formula, symmetry, functional, enthalpy of formation [eV atom⁻¹]
Ca4MnSnMg2, I4/mcm, ML-DFT (r2SCAN), -0.23
Ca8La6Mg2Al2In3, Cmmm, ML-DFT (r2SCAN), -0.30
NaCuS2, P21/c, ML-r²SCAN+rVV10, -0.62
Ca2Au5Fe2, P4/mmm, ML-DFT (r2SCAN), -0.36
Ag2Ru3Cl5F5, P-6m2, ML-DFT (r2SCAN), -1.20
C12H12CoN10O10S2, P-1, ML-r²SCAN+rVV10, -0.28
BaAuZnGe2, I-4m2, ML-DFT (r2SCAN), -0.50
MoNi2Zn, Fm-3m, ML-DFT (r2SCAN), -0.01
V4AlGa9, Cmmm, ML-DFT (r2SCAN), -0.25
C6H7Cl2N, Cmcm, ML-r²SCAN+rVV10, -0.21
K4MgU3N8, R-3m, ML-DFT (r2SCAN), -1.07
V9ZnGaSn, Pmmm, ML-DFT-PBEsol, -0.10